Machine-learning estimates for possibly hypothetical materials (not simulated directly).

Ca2Ir3Ga [#166]
functional: ML-r2SCAN
formation energy: -0.6 eV/atom

Ba3MgSn3 [#12]
functional: ML-r²SCAN+rVV10
formation energy: -0.7 eV/atom

Mo21Pb2Te6 [#225]
functional: ML-r2SCAN
formation energy: 0.1 eV/atom

Y14AlIn2Ge12 [#12]
functional: ML-r2SCAN
formation energy: -0.9 eV/atom

Zn3Cu3Si4Ir5 [#189]
functional: ML-r2SCAN
formation energy: -0.4 eV/atom

Ba2Sr12Ge5B2Rh9 [I-4m2]
functional: ML-r2SCAN
formation energy: -0.6 eV/atom

Cs5AuBi2 [R-3m]
functional: ML-r²SCAN+rVV10
formation energy: -0.5 eV/atom

TaPdAu2 [Pmma]
functional: ML-r2SCAN
formation energy: -0.2 eV/atom

Y2SF4 [#230]
functional: ML-r2SCAN
formation energy: -3.9 eV/atom

Ba4La9Y3 [#47]
functional: ML-r2SCAN
formation energy: 0.1 eV/atom

Ba8Pd3P [#166]
functional: ML-r2SCAN
formation energy: -0.6 eV/atom

Li3AgMoSe5 [P1]
functional: ML-r2SCAN
formation energy: -0.8 eV/atom

BaLa3Mg4 [#47]
functional: ML-r2SCAN
formation energy: -0.1 eV/atom

LiRb2ScCl6 [#121]
functional: ML-r²SCAN+rVV10
formation energy: -2.4 eV/atom

Li15CuGa16O32 [#3]
functional: ML-HSE06
formation energy: -2.0 eV/atom

LiCuMgSnO4 [#82]
functional: ML-HSE06
formation energy: -1.7 eV/atom

Fr3Sr8P5H7 [#2]
functional: ML-r²SCAN+rVV10
formation energy: -0.8 eV/atom

BaRa2Au3F12 [#38]
functional: ML-r2SCAN
formation energy: -2.6 eV/atom

LiGa2 [#166]
functional: ML-r2SCAN
formation energy: -0.2 eV/atom

CaMgCu2Sb2 [#6]
functional: ML-r2SCAN
formation energy: -0.5 eV/atom

SrBe2Sb2 [#164]
functional: ML-r²SCAN+rVV10
formation energy: -0.4 eV/atom

SbAsSe4 [#12]
functional: ML-r²SCAN+rVV10
formation energy: -0.1 eV/atom

HfTiCo2Pt2Al2 [#115]
functional: ML-r2SCAN
formation energy: -0.9 eV/atom

Gd4BC2Br3 [P21/m]
functional: ML-r2SCAN
formation energy: -1.2 eV/atom